To the reader: each result here is what a machine-learned model estimates the named functional would give, not a calculation or measurement. Some random noise has been added.

Within the ML-hybrid DFT (HSE06) approximation, the binding energy (positive if they attract) (between neutral defects) for Se on N's site next to interstitial Cr in wurtzite AlN (P63mc) takes the value about 0.2 eV.
The ML-hybrid DFT (HSE06) data give the pairing energy (neutral defects, > 0 is attractive) for Bi on Sn's site next to interstitial Na in alpha-SnO (P4/nmm) as 0.47 eV.
Estimated relaxed separation work (lower of the values for leaving the impurity on the film or on the substrate) for the interface between Au(001) and TaN-terminated Ta2N(10-11) containing an amount of Al equivalent to 0.82 ML (remark: this method has passed no lab check, and failed one on pairs that react) (ML-r2SCAN+rVV10): about 2.55 J/m².
Density functional theory with ML-hybrid DFT (HSE06) puts the E_bind for neutral pair from neutral constituents (positive if bound) for a complex of Zn on the Ga site and Na in an interstitial position (Zn_Ga–Na_i) in zinc-blende gallium antimonide at 1.16 eV.
Here the dopant segregation energy (positive if the dopant prefers the semiconductor interior to every interface site) for the YRh2/Si(001) interface with the Hf interstitial (remark: an idealized interface) is given by ML-DFT (r2SCAN) as about -2.7 eV.
